InSiO3 [#15] was studied in ML-DFT (r2SCAN), where its hole mass equals 3.8 m₀.
Within ML-r2SCAN+rVV10, Rb6Na6ScAgBr16 [P-1] is found to have a hole mass of 9.3 m₀.
Ba2NiTe2SeO12 [C2/m] was studied in ML-DFT (r2SCAN), where its hole mass equals 5.7 m₀.
Within ML-r2SCAN+rVV10, InKAs2P [Fmmm] is found to have a hole mass of 0.72 m₀.
Zn2TeS [#92] was studied in ML-r2SCAN+rVV10, where its hole mass equals 0.68 m₀.
Within ML-r2SCAN+U, NiCuCrTiO6 [#15] is found to have a hole mass of 3.12 m₀.
barium gadolinium cadmium oxide (BaGd2CdO5) [#1] was studied in ML-DFT (r2SCAN), where its hole mass equals 1.69 m₀.
sodium iridium fluoride (NaIrF7) [#62] was studied in ML-DFT (r2SCAN), where its hole mass equals 19.0 m₀.
Within ML-r2SCAN+U, cobalt chromium titanium oxide (CoCr2TiO6) [#146] is found to have a hole mass of 8.5 m₀.
Na12BrClF10 [#12] was studied in ML-DFT (r2SCAN), where its hole mass equals 6.9 m₀.
Within ML-r2SCAN+rVV10, SrCr2O11Se2 [#2] is found to have a hole mass of 5.7 m₀.
Within ML-r2SCAN+U, AgCr2O6 [P-1] is found to have a hole mass of 3.3 m₀.
Within ML-DFT (r2SCAN), sodium magnesium sulfide (Na6MgS4) [#96] is found to have a hole mass of 4.2 m₀.
Within ML-r2SCAN+rVV10, Ca15PoS14 [#71] is found to have a hole mass of 0.79 m₀.
VSrO3F [#189] was studied in ML-DFT (r2SCAN), where its hole mass equals 3.7 m₀.
B24H24FeN6O2Se2 [#2] was studied in ML-r2SCAN+rVV10, where its hole mass equals 29.0 m₀.
Within ML-r2SCAN+rVV10, PdKPSe4 [#140] is found to have a hole mass of 1.59 m₀.
Within ML-DFT (r2SCAN), Na6Mn2Si3NiS12 [#7] is found to have a hole mass of 11.0 m₀.
Within ML-DFT (r2SCAN), thallium lead fluoride (TlPb2F5) [#74] is found to have a hole mass of 2.67 m₀.
Within ML-r2SCAN+rVV10, BaLaAg3P2Se11 [Cmcm] is found to have a hole mass of 1.14 m₀.
Rb2Na3Tl5S10 [P31m] was studied in ML-r2SCAN+rVV10, where its hole mass equals 1.94 m₀.
Zn3(VSe4)2·8H2O [#12] was studied in ML-r2SCAN+rVV10, where its hole mass equals 4.2 m₀.
Within ML-r2SCAN+rVV10, Li2TlAsBr6 [R-3] is found to have a hole mass of 0.70 m₀.
C14H6NaN7O3 [#8] was studied in ML-r2SCAN+rVV10, where its hole mass equals 6.0 m₀.